Estimates, from a fitted model

# ML-estimated highest phonon frequency ω_max [cm⁻¹]
TiC0.728N0.182: 669
ClS4: 528
PrSb5O12: 796
Ge2Bi2Se5: 206
LiCoPO4F: 1193
GaRh2Er: 224
MnLa0.1Al1.9O4: 797
Tb2MnZnO6: 654
TaAgOF4: 914
NdZr3H3O6: 1375
InCs2KF6: 484
GeP2: 427
Ho4Zr(SeO)4: 546
GaTmO3: 701
Nb3SbC2: 653
CoErS3: 361
EuBa7O12: 688
Fe2Sm2S5: 357
Cr2KO4: 708
SiTe0.1N0.9: 1002
Na2CoMo2O8: 912
W2PdScO8: 906
B2CaO16Ru3V3: 1113
Cu6Nb4Mn2GeS20: 460
ordered Sn0.5Si0.5Te2 (No. 36): 388
Ca4P6SeN12: 1150
KV(GeO3)3: 1011
H2I7KO19: 1368
Cu2Zn0.82Fe0.18SnSe4: 244
BaGaPrS4: 391
NdTbCl4: 278
Cr0.8H0.2Si2: 587